ML estimates for materials that may not exist.

With ML-r²SCAN, we obtain for RhPtCr$_{3}$ [#115] a cohesive energy with SOC of 4.43 eV/atom.
Calculations on GaNi$_{2}$Mg$_{2}$Sc$_{5}$ [#127] with ML-r²SCAN yield a worst-axis resistivity scaling figure of merit ρ$_{0}$ × λ of 29.2 ×10⁻¹⁶ Ω m².